Properties predicted by machine learning for possibly hypothetical materials.

According to ML-r2SCAN, amorphous Co67Ni18Y15 (remark: a learned potential made the glass) has a density of 7.79 g/cm³.